Na4TcCa5 [P-1, No. 2]
functional: ML-HSE06 hybrid DFT
estimated E_gap: 0.00 eV

AlNb4Te4Se4 [F-43m, No. 216]
functional: ML-HSE06 hybrid DFT
estimated E_gap: 0.65 eV

Rb2CeBiTe4 [P2/m, No. 10]
functional: ML-HSE06 hybrid DFT
estimated E_gap: 2.18 eV

MgMnIn4S8 [F-43m, No. 216]
functional: ML-HSE06 hybrid DFT
estimated E_gap: 2.10 eV